Rough figures, taken from calculations and perturbed at random

α-quartz SiO2 (P3_221, trigonal), migration of the gold interstitial, q=-1 by approximate r2SCAN -> migration barrier height along [0 0 1] 0.44 eV
MgO, vacancy-lithium pair (V_Mg–Li_Mg) by approximate HSE06 -> E_bind (Li_Mg[0] + V_Mg[0] → (Li_Mg–V_Mg)[0], energy cost of separating the pair) 1.25 eV